Machine-learning estimates, not calculations

| compound | functional | remark | separation work [J/m²] |
|---|---|---|---|
| Fm-3m Au(111) on Cmc21 MoP2(010) | ML-estimated r²SCAN+rVV10 | - | 1.58 |
| tetragonal TaP (001) on top of tetragonal InGaP$_2$ (100) [zincblende (110)] | ML-estimated r²SCAN+rVV10 | this method failed a lab check: work of separation | 3.18 |
| orthorhombic Cu$_2$GeTe$_3$ (121) on top of tetragonal MgF$_2$ (110) | ML-estimated r²SCAN+rVV10 | this method failed a lab check: work of separation | 0.24 |
| tetragonal CuAl$_2$ (101) on top of monoclinic Ga$_4$GeO$_8$ (20$\bar{1}$) | ML-estimated r²SCAN+rVV10 | this method failed a lab check: work of separation | 1.01 |